Estimates from a network trained on simulations for materials that may not exist:

ML-r2SCAN+rVV10 run on a-Hf0.53Sr0.28Zr0.19O1.72 (remark: a learned potential made the glass) finished: formation energy = -3.64 eV/atom
ML-DFT-HSE06 run on Bi4RuNb11O36 in P-1, no. 2 finished: predicted band gap = 2.37 eV
ML-DFT-r2SCAN run on Na2Nd2Si3 in Cmcm finished: shear modulus = 37.3 GPa
ML-r2SCAN+rVV10 run on cubic Mo3Si(100) on top of cubic NdSe(100) (remark: this method failed a lab check) finished: work of separation = 2.04 J/m²
ML-r2SCAN with HSE06 band edges run on YS/AlGaN2(10-10) Schottky junction (remark: this method failed a lab check) finished: electron barrier = 1.65 eV
ML-r2SCAN with hybrid band edges run on amorphous Al0.9Ga0.1O1.5 on Si (remark: a learned potential made the glass; this method failed a lab check) finished: electron barrier = 1.23 eV
ML-r2SCAN+rVV10 with HSE06 band edges run on cubic Bi2Ir2O7(111) deposited on cubic CdS(100) (remark: this method failed a lab check) finished: electron barrier = 0.34 eV
ML-DFT-r2SCAN run on a-Ta0.39Cu0.34N0.27 (remark: a learned potential made the glass) finished: formation energy = -0.36 eV/atom
ML-r2SCAN+rVV10 run on a-Ti0.73Y0.15La0.09Hf0.03O1.88 (remark: a learned potential made the glass) finished: Young's modulus = 119 GPa
ML-DFT-r2SCAN run on Ba4Hf3O10 in I4/mmm, no. 139 (remark: without LO-TO splitting) finished: top optical phonon = 712 cm-1
ML-r2SCAN+rVV10 run on cubic BaS(100) on top of monoclinic PbTi3O7(100) (remark: this method failed a lab check) finished: work of separation = 0.67 J/m²
ML-DFT-r2SCAN run on Ca2Ni3Cu4 in Fmmm, no. 69, (100) facet finished: work function = 3.55 eV
ML-r2SCAN+rVV10 run on Ba2CuBi in Fm-3m, no. 225, temp. 300 K finished: isotopically pure lattice thermal conductivity = 0.96 W/(m K)
ML-DFT-r2SCAN run on Sc2OSe2 in Ibam, no. 72 finished: energy of formation = -2.49 eV/atom
ML-RPBE run on VMnIrAl in F-43m, no. 216, (111) facet finished: adsorption energy of H by RPBE = -0.66 eV
ML-r2SCAN+rVV10 run on Ga3AsS3 in Pc, (010) surface finished: ionization energy = 6.07 eV